Formula & Space group & Method & Refractive index n$_c$ at 589 nm \\
\hline
Ca$_3$Fe$_2$O$_6$ & I4/mmm & ML-r²SCAN+U shifted to the HSE06 gap & 2.07 \\
Gd21Y3N8O24 & P4/mmm & ML-r²SCAN+rVV10 shifted to the HSE06 gap & 2.29 \\
Hg3S2Cl2 & Imma & ML-r²SCAN+rVV10 shifted to the HSE06 gap & 2.37 \\
BiOAt & P4/nmm & ML-r²SCAN shifted to the HSE06 gap + spin-orbit coupling & 3.36 \\